Task: estimate the ML-DFT-r2SCAN result for a crystalline Ti3Nb gate electrode on a-ZrO2, interfacial oxygen 4.5 nm⁻² (remark: a learned potential made the glass; this method failed a lab check).
Answer: effective work function of the metal on the dielectric 3.59 eV

Task: estimate the ML-DFT-r2SCAN result for a crystalline Cu3Ni gate electrode on a-Al2O3 (remark: a learned potential made the glass; this method failed a lab check).
Answer: effective work function of the metal on the dielectric 4.67 eV

Task: estimate the ML-DFT-r2SCAN result for crystalline Ta3TiN4 on amorphous HfO2 with 2 O/nm² between them (remark: a learned potential made the glass; this method failed a lab check).
Answer: effective work function of the metal on the dielectric 4.18 eV

Task: estimate the ML-DFT-r2SCAN result for a largely disordered Cd3Ca gate electrode on a-HfO2, interfacial oxygen 4.5 nm⁻² (remark: a learned potential made the glass; this method failed a lab check).
Answer: effective work function of the metal on the dielectric 4.06 eV

Task: estimate the ML-DFT-r2SCAN result for Be3Zn on amorphous ZrO2 with 2 O/nm² between them (remark: a learned potential made the glass; this method failed a lab check).
Answer: effective work function of the metal on the dielectric 3.64 eV

Task: estimate the ML-DFT-r2SCAN result for a crystalline CrZrN2 gate electrode on a-HfO2, interfacial oxygen 4.5 nm⁻² (remark: a learned potential made the glass; this method failed a lab check).
Answer: effective work function of the metal on the dielectric 4.60 eV

Q: What does ML-DFT-r2SCAN give for a crystalline Hf3Nb gate electrode on a-Al2O3, interfacial oxygen 7 nm⁻² (remark: a learned potential made the glass; this method failed a lab check)?
A: The effective work function of the metal on the dielectric is 3.46 eV.

Task: estimate the ML-DFT-r2SCAN result for a crystalline HfWN2 gate electrode on a-HfO2, interfacial oxygen 2 nm⁻² (remark: a learned potential made the glass; this method failed a lab check).
Answer: effective work function of the metal on the dielectric 4.05 eV

Q: What does ML-DFT-r2SCAN give for Sc on amorphous ZrO2 (remark: a learned potential made the glass; this method failed a lab check)?
A: The effective work function of the metal on the dielectric is 3.59 eV.

Q: What does ML-DFT-r2SCAN give for a W3V gate electrode on a-ZrO2 (remark: a learned potential made the glass; this method failed a lab check)?
A: The effective work function of the metal on the dielectric is 4.01 eV.

Task: estimate the ML-DFT-r2SCAN result for a BePd gate electrode on a-HfO2, interfacial oxygen 7 nm⁻² (remark: a learned potential made the glass; this method failed a lab check).
Answer: effective work function of the metal on the dielectric 4.54 eV

Task: estimate the ML-DFT-r2SCAN result for a crystalline Ta3TiN4 gate electrode on a-HfSiO4 (remark: a learned potential made the glass; this method failed a lab check).
Answer: effective work function of the metal on the dielectric 5.13 eV

Q: What does ML-DFT-r2SCAN give for a WAg gate electrode on a-HfO2 (remark: a learned potential made the glass; this method failed a lab check)?
A: The effective work function of the metal on the dielectric is 3.89 eV.

Q: What does ML-DFT-r2SCAN give for a Mg3Ba gate electrode on a-SiO2 (remark: a learned potential made the glass; this method failed a lab check)?
A: The effective work function of the metal on the dielectric is 2.90 eV.

Q: What does ML-DFT-r2SCAN give for a largely disordered Pb3Rh gate electrode on a-Al2O3, interfacial oxygen 2 nm⁻² (remark: a learned potential made the glass; this method failed a lab check)?
A: The effective work function of the metal on the dielectric is 4.46 eV.

Task: estimate the ML-DFT-r2SCAN result for crystalline OsPt on amorphous SiO2 (remark: a learned potential made the glass; this method failed a lab check).
Answer: effective work function of the metal on the dielectric 5.15 eV

Task: estimate the ML-DFT-r2SCAN result for a BeTi gate electrode on a-HfO2, interfacial oxygen 4.5 nm⁻² (remark: a learned potential made the glass; this method failed a lab check).
Answer: effective work function of the metal on the dielectric 3.65 eV

Q: What does ML-DFT-r2SCAN give for an Ag3Zn gate electrode on a-HfO2 (remark: a learned potential made the glass; this method failed a lab check)?
A: The effective work function of the metal on the dielectric is 3.92 eV.

Q: What does ML-DFT-r2SCAN give for a Ru3Ga gate electrode on a-HfO2 (remark: a learned potential made the glass; this method failed a lab check)?
A: The effective work function of the metal on the dielectric is 4.29 eV.

Q: What does ML-DFT-r2SCAN give for a largely disordered Cd gate electrode on a-HfO2 (remark: a learned potential made the glass; this method failed a lab check)?
A: The effective work function of the metal on the dielectric is 3.93 eV.

Q: What does ML-DFT-r2SCAN give for Ru3Nb on amorphous ZrO2 (remark: a learned potential made the glass; this method failed a lab check)?
A: The effective work function of the metal on the dielectric is 4.29 eV.

Q: What does ML-DFT-r2SCAN give for a TcTi gate electrode on a-ZrO2 (remark: a learned potential made the glass; this method failed a lab check)?
A: The effective work function of the metal on the dielectric is 3.96 eV.

Q: What does ML-DFT-r2SCAN give for a CdPb gate electrode on a-ZrO2 (remark: a learned potential made the glass; this method failed a lab check)?
A: The effective work function of the metal on the dielectric is 4.00 eV.

Task: estimate the ML-DFT-r2SCAN result for a crystalline MoN gate electrode on a-HfO2, interfacial oxygen 4.5 nm⁻² (remark: a learned potential made the glass; this method failed a lab check).
Answer: effective work function of the metal on the dielectric 5.09 eV